ML estimates for known or invented materials (not first-principles results).

ML-r²SCAN predicts that Hf2NiV3 (P63/mmc) has an optical reflectivity R at 650 nm of 62.0 %.